These calculated values have been blurred a little, so none is exact

monoclinic HfO2 (P21/c), one Ta atom in place of a host Hf atom and substitutional Zr on the Hf site on neighbouring sites by approximate HSE06 => neutral complex dissociation energy -0.16 eV